# Output of a DFT surrogate for real and hypothetical materials

Compound  Symmetry  System  Method  Remark  Result
Y2(AsO4)(PO4)  I-4m2  -  ML-r2SCAN meta-GGA  -  optical dielectric constant calculated with r2SCAN 3.18
MgMoO3  P2_1/c  -  ML-HSE06 hybrid DFT  -  predicted energy gap 1.30 eV
Al2O3–W3Si interface  -  -  ML-r2SCAN meta-GGA  a learned potential made the glass  work of adhesion Wad for rigid separation 1.56 J m-2
Ca2LaZr4  Immm  -  ML-r2SCAN, quasi-harmonic to first order  -  αV/3 at 300 K (r2SCAN) 10.7 10⁻⁶/K
glassy Sc28.5Si12.2O43.2N16  -  -  ML-r2SCAN meta-GGA  a learned potential made the glass  ΔEf -2.85 eV atom⁻¹
P4/nmm LaCuOS(001) on Imma Zn2SnO4(010) [spinel (110)]  -  -  ML-r2SCAN+rVV10 with HSE06 band edges  -  valence-band edge of LaCuOS above that of Zn2SnO4 1.65 eV
MnSi6C5N2  Cmc2_1  -  ML-r2SCAN meta-GGA  -  valence-band hole effective mass 3.9 m₀
Y2AlSi  P21/m  neutral Si vacancy, Si-rich  ML-r2SCAN meta-GGA  -  E_f 3.08 eV
I4/mmm ZrH2(101) on Pnnm InS(010)  -  -  ML-r2SCAN+rVV10 with HSE06 band edges  this method failed a lab check  Schottky barrier to the conduction band 0.64 eV
AlAs0.5625P0.4375/In0.5625Ga0.4375P on GaAs(001)  -  -  ML-HSE06 + spin-orbit coupling  this method failed a lab check  valence-band edge of AlAs0.5625P0.4375 above that of In0.5625Ga0.4375P -0.25 eV
SrCa2P2  C2/m  -  ML-HSE06 hybrid DFT  -  predicted energy gap 2.04 eV
monolayer MoSi2N4 on TiC(100)  -  -  ML-r2SCAN+rVV10  -  work of adhesion W_adh for rigid separation 0.39 J m-2
VCd2Ag11Ge4S18  Cc  interstitial Mg, in the growth that favours it most  ML-r2SCAN with HSE06 band edges  further charges may be stable  formation energy for EF in the middle of the band gap 1.67 eV
SrPdZn2  R3m  -  ML-r2SCAN meta-GGA  -  intraband plasma frequency 5.71 eV
cubic Ag(110) grown on monoclinic ZnWO4(110)  -  -  ML-r2SCAN+rVV10  this method failed a lab check  work of separation W_sep 0.79 J m-2
glassy Al10.9Si8.5Zr8.9P5.8O65.8  -  -  ML-r2SCAN+rVV10  a learned potential made the glass  energy of formation -3.11 eV atom⁻¹
CrCoP2  Pmn2_1  (101) surface  ML-r2SCAN meta-GGA  -  workfunction 5.09 eV
glassy GeSbSe (atomic ratio Ge:Sb:Se = 45:13:42)  -  -  ML-r2SCAN+rVV10  a learned potential made the glass  modulus of elasticity in tension 33.5 GPa
Mg3Sc10V12Ag12Hg3  Pmmm  -  ML-r2SCAN meta-GGA  -  ΔHf -0.14 eV atom⁻¹
NaCoH4  Imma  -  ML-r2SCAN meta-GGA  -  ΔHf -0.12 eV atom⁻¹
Hg3TeO6  Ia-3d  -  ML-r2SCANh  without LO-TO splitting  highest-frequency Γ mode without LO–TO splitting 731 cm⁻¹
β-Al1.5Ga0.5O3/β-AlGaO3 on β-In0.5Ga1.5O3(010)  -  -  an ML model of a dielectric-dependent hybrid + spin-orbit coupling  this method failed a lab check  conduction-band edge of β-AlGaO3 above that of β-Al1.5Ga0.5O3 -0.36 eV
In4WO5  P-1  (110) surface  ML-r2SCAN meta-GGA  -  surface formation energy 0.23 J m-2
In0.875Ga0.125P/In0.5Ga0.5As on InP(001)  -  -  ML-HSE06 + spin-orbit coupling  this method failed a lab check  valence-band edge of In0.875Ga0.125P above that of In0.5Ga0.5As -0.40 eV